Estimates for ideal, clean interfaces

Compound & Theory & Remark & Work of separation per unit area [J m-2] \\
\hline
Pnma titanium monosilicide (110) grown on P3$_1$21 germanium dioxide (01$\bar{1}$1) & ML-r2SCAN+rVV10 & this method failed a lab check: work of separation & 2.2 \\
Im-3m W(100) on Pm-3m TiIr3(111) & ML-r2SCAN+rVV10 & - & 5.6 \\
Fm-3m ScSb(100) on Imm2 Cu2GeTe3(121) & ML-r2SCAN+rVV10 & - & 0.7 \\
P6$_2$22 niobium digermanide (10$\bar{1}$1) grown on P6/mmm YGa$_2$(11$\bar{2}$0) & ML-r2SCAN+rVV10 & - & 2.4 \\